README: all listed values are machine-learned estimates of what the stated method would give and should not be cited as calculations or measurements. Some random noise has been added.

In this work, the pair dissociation energy (energy needed to split the neutral pair into isolated neutral defects) for Sb substituting for Ge and the S_i defect in adjacent positions in the germanium lattice at the estimated HSE06 level is about 0.42 eV.
For Mo at an interstitial site at the interface of K on Si(111) (remark: an idealized interface), we find the estimated r2SCAN segregation energy (best interface site versus semiconductor bulk, negative values favour pile-up) to be about -1.23 eV.
This section concerns the nearest-neighbour configuration of one Cu atom in place of a host Ge atom and the Mn_Ge substitutional defect in SiGe (remark: all defects neutral), whose defect-pair binding energy in estimated HSE06 is 0.7 eV.
For substitutional Al paired with the Co_Ge substitutional defect at nearest-neighbour distance in germanium (remark: all defects neutral), estimated HSE06 gives the pair binding energy as 0.0 eV.
We report the estimated HSE06 pairing energy (isolated neutral defects minus neutral pair, positive if bound) for the first-neighbour pair formed by substitutional W on the Si site and interstitial F in Si2N2O (Cmc21) as 3.59 eV.
The estimated HSE06 number for the trapping energy (energy released when the neutral cluster binds one more neutral interstitial) of silicon containing an interstitial W atom attached to a vacancy with two S on neighbouring lattice sites is about 2.2 eV.
In the estimated HSE06 description of a vacancy with one Te and one Se on neighbouring lattice sites in germanium, the overall cluster binding energy (all species neutral, positive when more stable than the fully separated parts) is 4.82 eV.
